Calculated results with some random noise added

At the approximate HSE06 level, a complex of the P_Si substitutional defect and substitutional Ga on the Si site at nearest-neighbour separation in silicon shows a pair binding energy for a Fermi level at the valence band's top of 0.88 eV.